All results below come from a machine-learned surrogate that estimates what the named method would give; none is a calculation or measurement. Some random noise has been added.

The ML-estimated HSE06 interstitial-to-cluster binding energy for an interstitial scandium atom trapped by a vacant site bordered by four Be in substitutional positions in diamond cubic Si (Fd-3m) (remark: all defects neutral) is 2.8 eV.
Property: total binding energy (energy released on assembling the neutral cluster from isolated neutral defects); system: a vacant site bordered by one C and two Ga in substitutional positions in diamond cubic Si (Fd-3m); ML-estimated HSE06 value: 3.5 eV.
With exchange and correlation described by ML-estimated HSE06, the association energy for neutral defects (> 0 is attractive) for a substitutional Na impurity at the Ge site adjacent to an interstitial Zr atom in zinc blende SiGe (modeled as an ordered alloy) is 2.9 eV.
Method: ML-estimated r2SCAN; property: relaxed work of adhesion; structure: the Nb(110)/TiN(110) interface after the addition of 0.18 ML of silicon (remark: not checked against measurements); value: about 3.4 J m⁻².
ML-estimated HSE06 puts the E_b (positive means attraction) for neutral defects for the complex formed by a vacant tellurium site and cobalt on the cadmium site in cadmium(II) telluride (CdTe) at 0.8 eV.
[ML-estimated HSE06] The complex binding energy (neutral defects, isolated defects minus complex) for a missing aluminum atom neighboring a niobium dopant on an aluminum site in AlAs is 2.48 eV.
The ML-estimated r2SCAN+rVV10 prediction for the work of separation (relaxed separated slabs minus the joined interface, per unit area, with the impurity on its preferred side) of the Cu(111)/RhSi(001) stack with 8.0 atoms/nm² of nitrogen between the layers (remark: this method has passed no lab check, and failed one on pairs that react) is about 1.8 J m⁻².
Question: For Sn(100) on WSi2(001) with oxygen impurities at 7.8e14 cm⁻² trapped beneath the film (remark: not checked against measurements), what is the relaxed separation work (lower of the values for leaving the impurity on the film or on the substrate) in ML-estimated r2SCAN? Answer: 1.06 J m⁻².
According to ML-estimated r2SCAN, the segregation energy (dopant energy at the best interface site minus that inside the semiconductor) for one tantalum atom in an interstitial position at the Mn5Ge3/SiGe(110) interface (remark: an idealized interface) equals about -2.4 eV.
The ML-estimated r2SCAN+rVV10 prediction for the work of separation after relaxation of Al(111) on TaB(101) with fluorine at an areal density of 7.6 nm^-2 trapped beneath the film (remark: this method has passed no lab check, and failed one on pairs that react) is about 2.5 J m⁻².
The value we adopt for the ML-estimated HSE06 binding energy of the complex (> 0 is attractive) for neutral pair from neutral constituents of interstitial Cr next to interstitial Ru in h-BN (P63/mmc) is 1.8 eV.
The ML-estimated r2SCAN value of the dopant segregation energy for one platinum atom in an interstitial position placed at the YAs (rock salt)-on-Si(100) interface (remark: an idealized interface) is about -2.22 eV.
This section concerns Pd(111) on ZnO(10-10) with a sheet density of 9.9e14 chlorine atoms per cm² between them (remark: this method failed a lab check: a work of adhesion's change between two substrates), whose relaxed separation energy per unit area in ML-estimated r2SCAN+rVV10 is 0.8 J m⁻².
[ML-estimated HSE06] The binding energy of the complex (neutral pair from neutral constituents, energy released on pairing) for La on Ge's site next to Nb on Si's site in zinc-blende SiGe (F-43m, an ordered alloy) is about 3.8 eV.
Result for the Hf_Cd–Sc_i center in cubic cadmium telluride, ML-estimated HSE06 level, Eb (positive means attraction) for neutral pair from neutral constituents: 0.6 eV.
Turning to carbon on the Si sublattice in the interfacial region of Pd/Si(100) (remark: an idealized interface), the ML-estimated r2SCAN segregation energy (best interface site versus semiconductor bulk, negative values favour pile-up) amounts to about -0.7 eV.
For the nitrogen interstitial at the plane of contact between Au and Ge(111) (remark: an idealized interface), we find the ML-estimated r2SCAN segregation energy per atom (most stable interface position minus a position inside the semiconductor) to be -0.97 eV.
